ML-r2SCAN+rVV10 predicts that RaV3Se6 (P21/m) has a real permittivity ε′ at 633 nm of 9.
ML-r²SCAN gives Dy3Ni6Al2 (Im-3m) a real permittivity ε′ at 633 nm of -11.
ML-r2SCAN+rVV10 gives Sr2PtGa (R3m) a real permittivity ε′ at 633 nm of -6.
ML-r²SCAN predicts that Y12AlCo4Ni (Pmm2, No. 25) has a real permittivity ε′ at 633 nm of 0.